# Predictions of a model fitted to DFT (not first-principles results)

## interface of ZnTe0.5S0.5 with In0.4375Al0.3125Ga0.25P on GaAs(001)
ML-HSE06 with spin–orbit coupling results
remark: this method failed a lab check
valence band step from In0.4375Al0.3125Ga0.25P to ZnS0.5Te0.5: 0.27 eV

## interface of Ge with Ga0.4375In0.5625As on Si(001)
ML-HSE06 with spin–orbit coupling results
remark: this method failed a lab check
valence band step from In0.5625Ga0.4375As to Ge: 0.38 eV

## Al0.0625Ga0.9375As0.0625Sb0.9375/ZnSe on Si0.5Ge0.5(001)
ML-HSE06 with spin–orbit coupling results
remark: this method failed a lab check
valence band step from ZnSe to Al0.0625Ga0.9375As0.0625Sb0.9375: 1.96 eV

## interface of Zn0.6875Cd0.3125S0.75Se0.25 with GaAs on GaAs(110)
ML-HSE06 with spin–orbit coupling results
remark: this method failed a lab check
valence band step from GaAs to Zn0.6875Cd0.3125S0.75Se0.25: -1.31 eV

## In0.625Ga0.375As/In0.25Al0.75As0.625Sb0.375 on InP(110)
ML-HSE06 with spin–orbit coupling results
remark: this method failed a lab check
valence band step from In0.25Al0.75As0.625Sb0.375 to In0.625Ga0.375As: -0.04 eV

## interface of AlSb with GaSb0.5625As0.4375 on Zn0.375Cd0.625Se(001)
ML-HSE06 with spin–orbit coupling results
remark: this method failed a lab check
valence band step from GaAs0.4375Sb0.5625 to AlSb: -0.07 eV

## interface of AlP0.5625As0.4375 with Al0.625Ga0.375As0.8125Sb0.1875 on GaAs(110)
ML-HSE06 with spin–orbit coupling results
remark: this method failed a lab check
valence band step from Al0.625Ga0.375As0.8125Sb0.1875 to AlAs0.4375P0.5625: -0.80 eV

## interface of CdSe0.9375S0.0625 with In0.875Ga0.125As0.875Sb0.125 on GaSb(110)
ML-HSE06 with spin–orbit coupling results
remark: this method failed a lab check
valence band step from In0.875Ga0.125As0.875Sb0.125 to CdS0.0625Se0.9375: -0.98 eV